Approximate values from a learned model for materials that may not exist (not calculations).

## MgRe3Se4I3 [P63/mmc]
ML-r²SCAN results
effective mass of holes: 3.20 m0

## ZnCl$_3$ (zinc chloride) [R$\bar{3}$c]
ML-r²SCAN results
remark: without LO-TO splitting
ω$_{max}$(Γ): 300 cm⁻¹

## SrAl$_2$V$_2$As$_2$O$_{12}$ [Cmcm]
ML-r²SCAN+U results
shear modulus of elasticity: 47.1 GPa

## Ce$_2$H$_2$I$_3$Cl [P3m1], at 300 K
ML-r²SCAN+rVV10 results
isotopically pure lattice thermal conductivity: 3.11 W/m·K

## Sc$_2$Co$_5$N$_3$ (scandium cobalt nitride) [R$\bar{3}$m], (0001) facet
ML-r²SCAN results
E$_{surf}$: 2.05 J/m^2

## Zn3TeO2 [Cc], Li on Zn's site
ML-r²SCAN with HSE06 band edges results
remark: further charges may be stable
ε(0/-) − E$_v$: 0.19 eV

## Y$_2$TiO$_5$ (yttrium titanium oxide) [P2$_1$/m]
ML-r²SCAN results
static dielectric constant: 13.7

## BaPd$_3$Cu$_2$ intermetallic [Cmmm], (041) facet
ML-r²SCAN results
vacuum work function: 3.44 eV

## Ca$_2$Ge$_2$AsP$_3$ (30$\bar{1}$) surface [C2]
ML-r²SCAN results
ionisation energy: 4.65 eV

## In$_2$Hf$_6$N$_7$ (indium hafnium nitride) [P6$_3$/mmc], (0001) facet
ML-r²SCAN results
vacuum work function: 3.66 eV

## Ce$_2$Mg$_4$ScCuS$_9$ [I4/mmm]
ML-HSE06 results
estimated band gap: 1.75 eV

## a-Hf$_{0.53}$Ba$_{0.36}$Y$_{0.11}$O$_x$N$_y$ (N/(N+O) = 0.5)
ML-r²SCAN with HSE06's shift results
remark: a learned potential made the glass; this method failed a lab check
estimated optical band gap E$_g$ from the Tauc plot: 3.02 eV